Q: What does ML-r2SCAN+rVV10 give for 2L-KW2O2Br6 (remark: this method failed a lab check)?
A: The W_sep is 0.24 J/m2.

Q: What does ML-PBEsol give for the (012) F6FeMgNa surface (P212121)?
A: The surface energy γ is 0.5 J/m2.

Q: What does an ML model of a dielectric-dependent hybrid+SOC give for the interface of AgNbO3 with Ba0.5Sr0.5TiO3 on a (001) PbTiO3 substrate (remark: this method failed a lab check)?
A: The conduction band offset (second layer relative to the first layer) is 0.5 eV.

Task: estimate the ML-r2SCAN result for the (100) Fe2SiV surface (I4/mmm).
Answer: work function Φ 4.6 eV

Q: What does ML-r2SCAN give for a-Si0.62Ge0.23Al0.15O1.93 (remark: a learned potential made the glass)?
A: The ε_s is 4.6.

Q: What does ML-HSE06 give for BiMgO4Zn (Imma)?
A: The predicted band gap E_g is 0.0 eV.

Task: estimate the ML-PBEsol result for GaNi5 (Cmmm).
Answer: electrical resistivity at 300 K 6 μΩ·cm

Task: estimate the ML-r2SCAN result for BaMo2O9Se (P21) (remark: without LO-TO splitting).
Answer: highest phonon wavenumber at q = 0 (without LO–TO splitting) 962 1/cm

Task: estimate the ML model of a learned potential result for a-Ge0.57Mg0.43O1.57.
Answer: mass density ρ_m 3.5 g/cc

Task: estimate the ML-r2SCAN+U, with HSE06's ε∞ result for Cu2Gd2O10TiY2 (Immm).
Answer: static dielectric constant κ 30

Q: What does ML-r2SCAN+rVV10 with HSE06 band edges give for Cd(0001) deposited on Si3N4(10−10) (α-silicon nitride type)?
A: The Φ_Bn is 3.9 eV.

Q: What does ML-r2SCAN+rVV10 give for NiAl(110) deposited on delafossite-structured PdCoO2(01−12) (remark: this method failed a lab check)?
A: The ideal work of separation is 2.4 J/m2.

Q: What does ML-r2SCAN+rVV10 give for the (010) lithium aluminum selenide surface (Pna21)?
A: The surface energy γ is 0.6 J/m2.

Q: What does ML-r2SCAN+rVV10 with HSE06 band edges give for a TiO2(100) (P42/mnm)/trigonal GeO2(10-11) junction?
A: The valence band offset (film relative to the substrate) is 1.3 eV.

Q: What does ML-HSE06+SOC give for In0.9375Al0.0625As0.5625P0.4375/AlAs0.4375Sb0.5625 on GaSb(001) (remark: this method failed a lab check)?
A: The conduction band offset (second layer relative to the first layer) is 0.8 eV.

Q: What does ML-r2SCAN+rVV10 give for Re(0001) deposited on rock salt-structured NbC(001) (remark: this method failed a lab check)?
A: The ideal work of separation is 3.7 J/m2.